Rough figures, taken from calculations and perturbed at random

| Compound | Symmetry | System | Method | Remark | Result |
|---|---|---|---|---|---|
| zircon, ZrSiO4 | - | mobile interstitial Sn carrying total charge +4 | approximate r2SCAN | In r2SCAN a form with the displaced host atom further from the guest, or the host further rearranged, lies up to 0.6 eV below the lowest compact form | diffusion barrier (along [0 0 1]) 0.92 eV |
| monoclinic ZrO2 | P21/c | La_Zr substitutional defect in the first coordination shell of F substituting for O | approximate HSE06 | - | charge-neutral pair binding energy 4.43 eV |
| HfZrO4 | Pc | yttrium atom occupying a zirconium site beside titanium in place of one hafnium atom, an ordered alloy | approximate HSE06 | the host may rearrange around Ti_Hf–Y_Zr(+1) | +1/0 level below the conduction band minimum 4.74 eV |
| α-quartz SiO2 | P3221 | first-neighbour pair formed by the B-on-Si substitution and the C-on-O substitution | approximate HSE06 | - | charge-conserving binding energy for B_Si(0) + C_O(0) → B_Si–C_O(0) 3.9 eV |
| monoclinic HfO2 | - | one H atom in an interstitial position adjacent to the Sn-on-Hf substitution | approximate HSE06 | - | depth of the -1/-3 level below the CBM 0.73 eV |
| 4H-SiC | - | complex of the C vacancy and interstitial H | approximate HSE06 | - | energy of the +3/+1 transition above the valence band top 0.55 eV |
| Nb | - | niobium-vacancy-assisted migration of niobium-site vanadium | approximate r²SCAN | - | migration barrier for 3D percolation 0.52 eV |
| β-Ga2O3 | - | Li atom occupying a Ga site | approximate HSE06 | - | (0/-1) level measured from the valence band maximum 1.85 eV |
| w-AlN | - | N monovacancy next to one Y atom in place of a host Al atom | approximate HSE06 | - | binding energy (positive if they attract) (Fermi level at the valence band's top) 1 eV |
| silicon | - | Au on Si's site next to Ga on Si's site | approximate HSE06 | - | energy released by the reaction Au_Si(+1) + Ga_Si(-1) → Au_Si–Ga_Si(0) 1.14 eV |
| InGaZnO4 | P2/m | 1NN complex of a vacancy left by a missing In atom with Si on the Ga sublattice, an ordered alloy | approximate HSE06 | Si_Ga–v_In can rearrange into a lower defect | binding energy (positive if they attract) (Si_Ga(+1) + v_In(-3) → Si_Ga–v_In(-2)) 0.91 eV |
| sphalerite-type CdTe | - | nearest-neighbour configuration of substitutional Na on the Cd site and the P-on-Te substitution | approximate HSE06 | the host may rearrange around Na_Cd–P_Te(+2); the host may rearrange around Na_Cd–P_Te(0); a lower state of Na_Cd–P_Te(0) may be missing | +2/0 thermodynamic level (from VBM) 0.06 eV |
| rutile GeO2 | P42/mnm | F_O-Si_Ge pair | approximate HSE06 | - | energy released by the reaction F_O(+1) + Si_Ge(0) → F_O–Si_Ge(+1) -0.07 eV |
| α-Al2O3 | - | complex of substitutional carbon on the oxygen sublattice and yttrium at an aluminum site | approximate HSE06 | C_O–Y_Al(+4) may not be converged; the host may rearrange around C_O–Y_Al(+4); C_O(+4) may not be converged | binding energy of the +4 complex 0.99 eV |
| C | Fd-3m | single Sn atom replacing C immediately neighbouring Ge substituting for C | approximate HSE06 | Ge_C–Sn_C(+1) may not be converged; Ge_C–Sn_C(0) may not be converged | energy of the +1/0 transition above the valence band top 1.3 eV |
| h-BN | - | nearest-neighbour pair of Si occupying one B site and substitutional B on the N site | approximate HSE06 | - | transition level for 0/-1 relative to the VBM 3.14 eV |